# Predictions of a model fitted to DFT for known or invented materials

Task: estimate the ML-DFT-HSE06 result for amorphous Rh52As48 oxynitride with 10% N (remark: a learned potential made the glass).
Answer: predicted band gap (tail states included) 3.4 eV